Compound	Symmetry	Functional	Result
CaPdGa$_{3}$	I4mm, No. 107	ML-r2SCAN	maximum plasma frequency 6.4 eV
Ru3NbFe4Co2Al2	Cm	ML-BEEF-vdW	energy advantage of parallel spin alignment over the best alternative arrangement -3 meV per magnetic atom